Estimated by a model fitted to DFT

P63/mmc NiSb(0001) on Fd-3m C(111); ML-estimated r2SCAN+rVV10 (remark: this method failed a lab check: work of separation); work of separation: 4.2 J m-2